Within ML-r2SCAN, the interface between LaS and BeTe(001) is found to have an energy per unit interface area of -0.18 J m⁻².
Within ML-r²SCAN+U, monoclinic As2O10V3 (P21/c) is found to have an estimated band gap Eg of 1.02 eV.
Within ML-HSE06, C on Sb's site in ZnAlSbTe (R3m) (remark: further charges may be stable) is found to have an ε(0/-) − Ev of 0.04 eV.
Within ML-r²SCAN+rVV10 with HSE06 band edges, a film of Bi(0001) on Li2SiO3(100) is found to have a φBn of 4.09 eV.
Within ML-r2SCAN, the interface between Ti2AlC and 3C-SiC(110) is found to have an energy per unit interface area of 0.49 J m⁻².
CuMoNbO6 (P42nm) was studied in ML-r2SCAN, where its formation energy per atom equals -2.08 eV/atom.
monoclinic AuO9Ru2W (Pm) was studied in ML-r2SCAN, where its electron-phonon resistivity at 300 K equals 65 micro-ohm cm.
Within ML-r²SCAN+rVV10 with HSE06 band edges, Sr replacing Ag (SrAg) in monoclinic AgBaScSe3 (P21/m) (remark: further charges may be stable) is found to have an ε(+/0) − Ev of 1.39 eV.
monoclinic Au2Ba3Ga4 (C2/m) was studied in ML-r2SCAN, where its ħω_p equals 2.92 eV.
Within ML-r²SCAN with HSE06 band edges, the interface between TiC and GaN(10-10) (remark: this method failed a lab check) is found to have a φBn of 0.65 eV.
melt-quenched amorphous Ti–Zr–Sc–O (16 at.% Ti, 9.8 at.% Zr, 9.1 at.% Sc and 65.2 at.% O) was studied in ML-r2SCAN (remark: a learned potential made the glass), where its dielectric constant κ (static) equals 25.6.
tetragonal F7Fr3Ge (P4/mbm) was studied in ML-r2SCAN, where its effective mass (holes) equals 2.94 m₀.
Within ML-r²SCAN+rVV10, melt-quenched amorphous Ti–Si–Ta–Hf–O (24.63 at.% Ti, 4.27 at.% Si, 2.96 at.% Ta, 0.99 at.% Hf and 67.16 at.% O) (remark: a learned potential made the glass) is found to have a density of 4.30 g cm⁻³.
Within ML-r2SCAN, a (102) slab of monoclinic As4Ba3Ga2 (C2/c) (from the bulk band edges) is found to have an ionization potential of 3.37 eV.
amorphous Si36Ga35Zn29 oxide was studied in ML-r²SCAN+rVV10 (remark: a learned potential made the glass), where its density equals 3.99 g cm⁻³.
Within ML-r²SCAN+rVV10, Im-3m Ta(110) on Pmc21 AlGaN2(010) [wurtzite (10-10)] (remark: this method failed a lab check) is found to have a W_sep of 3.43 J m⁻².
melt-quenched amorphous Si–B–Al–O–N (34.1 at.% Si, 3.1 at.% B, 1.2 at.% Al, 35.8 at.% O and 25.9 at.% N) was studied in ML-r²SCAN+rVV10 (remark: a learned potential made the glass), where its density equals 2.59 g cm⁻³.
a GaP1−xSbx (x = 0.8125)/AlAs heterostructure, (110) orientation, at the in-plane lattice constant of In0.25Al0.75P was studied in ML-HSE06 with spin–orbit coupling (remark: this method failed a lab check), where its CBM of AlAs relative to GaP0.1875Sb0.8125 equals 0.05 eV.
Within ML-r²SCAN+rVV10, melt-quenched amorphous Al–Ba–Si–Sr–O (26.4 at.% Al, 9.1 at.% Ba, 4.1 at.% Si, 1.7 at.% Sr and 58.7 at.% O) (remark: a learned potential made the glass) is found to have a formation energy relative to the pure elements of -3.24 eV/atom.
Within ML-r²SCAN+rVV10 with HSE06 band edges, a Fm-3m Ni(111)/R-3m KLaO2(0001) Schottky contact (remark: this method failed a lab check) is found to have a φBn of 4.35 eV.
tetragonal CdPRb (P4/nmm) was studied in ML-r2SCAN, where its effective mass (holes) equals 0.63 m₀.
Within ML-r²SCAN+rVV10 with HSE06 band edges, a Co(0001) contact to 1L-SnS2 (remark: this method failed a lab check) is found to have a φBn of 0.40 eV.
A (10-10) slab of rhombohedral AcB3O6 (R-3c) was studied in ML-r2SCAN, where its ionization potential equals 6.80 eV.
cubic F3NZn3 (Pm-3m) was studied in ML-r2SCAN, where its static dielectric constant κ equals 15.5.